{"formula": "Au(001) on Mo-ended Mo3Si(110) (A15 structure)", "xc": "ML-r2SCAN+rVV10", "spacing [Å]": 1.72}
{"formula": "CuZn(110) coating on ZnWO4(010)", "xc": "ML-r2SCAN+rVV10", "spacing [Å]": 2.22}
{"formula": "Cd(0001) coating on SrF2(110)", "xc": "ML-r2SCAN+rVV10", "spacing [Å]": 2.95}
{"formula": "Os(0001) on C-ended W2C(110) (ζ-Fe2N structure)", "xc": "ML-r2SCAN+rVV10", "spacing [Å]": 1.74}
{"formula": "Bi(0001) coating on MgTiO3(10−14)", "xc": "ML-r2SCAN+rVV10", "spacing [Å]": 2.29}
{"formula": "Sr(001) coating on ThO2(111)", "xc": "ML-r2SCAN+rVV10", "spacing [Å]": 2.46}
{"formula": "Pb(111) coating on HfN(110)", "xc": "ML-r2SCAN+rVV10", "spacing [Å]": 2.53}
{"formula": "Nb(110) coating on Si-ended Mo3Si(110)", "xc": "ML-r2SCAN+rVV10", "spacing [Å]": 1.75}
{"formula": "Pb(001) coating on Al-ended Ti3AlC2(0001)", "xc": "ML-r2SCAN+rVV10", "spacing [Å]": 2.52}
{"formula": "Ru(0001) on Li3PO4(110) (lithiophosphate structure)", "xc": "ML-r2SCAN+rVV10", "spacing [Å]": 2.32}
{"formula": "Ir(111) coating on S-ended Ti2SC(0001)", "xc": "ML-r2SCAN+rVV10", "spacing [Å]": 2.13}
{"formula": "Ir(111) coating on Sn-ended Zr2SnC(0001)", "xc": "ML-r2SCAN+rVV10", "spacing [Å]": 2.29}